Pnma ZrPtGe(001) on I-42d CuAlSe2(110) was studied in ML-r2SCAN+rVV10 with HSE06 band edges (remark: this method failed a lab check), where its electron barrier equals 1.01 eV.
Within ML-r2SCAN+rVV10 with HSE06 band edges, Cu2ZnSnSe4(100) (I-4) covered by Ag(111) (Fm-3m) (remark: this method failed a lab check) is found to have an electron barrier of 0.25 eV.
Within ML-r2SCAN+rVV10 with HSE06 band edges, NdN(100) (Fm-3m) covered by HfTe2(0001) (P-3m1) (remark: this method failed a lab check; 4f levels left out) is found to have an electron barrier of 0.23 eV.
Within ML-r2SCAN+rVV10 with HSE06 band edges, P63/mmc V2AlC(0001) on Pnma SrZrO3(010) (remark: this method failed a lab check) is found to have an electron barrier of 1.18 eV.
Within ML-r2SCAN+rVV10 with HSE06 band edges, GaSb(110) (F-43m) covered by Na(110) (Im-3m) (remark: this method failed a lab check) is found to have an electron barrier of 0.42 eV.
Pm-3m YZn(100) on Pnnm In4Se3(100) was studied in ML-r2SCAN+rVV10 with HSE06 band edges (remark: this method failed a lab check), where its electron barrier equals -0.14 eV.
Fm-3m NiSi2(110) on P21/c TaON(100) was studied in ML-r2SCAN+rVV10 with HSE06 band edges (remark: this method failed a lab check), where its electron barrier equals 0.27 eV.
Within ML-r2SCAN+rVV10 with HSE06 band edges, ZnAl2O4(110) (Fd-3m) covered by Ti2GaN(0001) (P63/mmc) (remark: this method failed a lab check) is found to have an electron barrier of 2.09 eV.
Within ML-r2SCAN+rVV10 with HSE06 band edges, P63/mmc Nd(0001) on P63/mmc MoS2(0001) (remark: this method failed a lab check; 4f levels left out) is found to have an electron barrier of 0.53 eV.
Within ML-r2SCAN+rVV10 with HSE06 band edges, P-3m1 SiTe2(0001) on F-43m ZnS(110) (remark: this method failed a lab check) is found to have an electron barrier of 1.77 eV.
SrIn2P2(0001) (P63/mmc) covered by Sb2Te(0001) (P-3m1) was studied in ML-r2SCAN+rVV10 with HSE06 band edges (remark: this method failed a lab check), where its electron barrier equals 0.86 eV.
Within ML-r2SCAN+rVV10 with HSE06 band edges, SnO(001) (P4/nmm) covered by SrNb4O6(001) (P4/mmm) (remark: this method failed a lab check) is found to have an electron barrier of -0.38 eV.
BaMg2As2(10-11) (P-3m1) covered by Zn(0001) (P63/mmc) was studied in ML-r2SCAN+rVV10 with HSE06 band edges (remark: this method failed a lab check), where its electron barrier equals 0.65 eV.
Within ML-r2SCAN+rVV10 with HSE06 band edges, SrO(100) (Fm-3m) covered by Re(10-10) (P63/mmc) (remark: this method failed a lab check) is found to have an electron barrier of 1.21 eV.
ZnO(10-10) (P63mc) covered by Mo2GaC(0001) (P63/mmc) was studied in ML-r2SCAN+rVV10 with HSE06 band edges (remark: this method failed a lab check), where its electron barrier equals -0.03 eV.
Fm-3m Pt(100) on P-42m AgIn5Se8(001) was studied in ML-r2SCAN+rVV10 with HSE06 band edges (remark: this method failed a lab check), where its electron barrier equals 0.42 eV.
Pm-3m NiAl(110) on R-3m AgScO2(01-12) was studied in ML-r2SCAN+rVV10 with HSE06 band edges (remark: this method failed a lab check), where its electron barrier equals 1.15 eV.
Within ML-r2SCAN+rVV10 with HSE06 band edges, I41md TaAs(103) on Fm-3m SrO(100) (remark: this method failed a lab check) is found to have an electron barrier of 2.82 eV.
Fm-3m Au(100) on R-3m NaInSe2(10-14) was studied in ML-r2SCAN+rVV10 with HSE06 band edges (remark: this method failed a lab check), where its electron barrier equals 0.28 eV.
CaMg2N2(0001) (P-3m1) covered by CuAl2(110) (I4/mcm) was studied in ML-r2SCAN+rVV10 with HSE06 band edges (remark: this method failed a lab check), where its electron barrier equals 1.85 eV.
Mg2V2O7(001) (P-1) covered by Pd(110) (Fm-3m) was studied in ML-r2SCAN+rVV10 with HSE06 band edges (remark: this method failed a lab check), where its electron barrier equals 0.69 eV.
Within ML-r2SCAN+rVV10 with HSE06 band edges, GdAlO3(110) (Pnma) covered by Sr(0001) (P63/mmc) (remark: this method failed a lab check; 4f levels left out) is found to have an electron barrier of 2.25 eV.
PbTiO3(100) (Pm-3m) covered by CoSi(100) (P213) was studied in ML-r2SCAN+rVV10 with HSE06 band edges (remark: this method failed a lab check), where its electron barrier equals 0.38 eV.
SiGe(110) (F-43m) covered by SrHg(110) (Pm-3m), coincidence cell 2 was studied in ML-r2SCAN+rVV10 with HSE06 band edges (remark: this method failed a lab check), where its electron barrier equals 0.82 eV.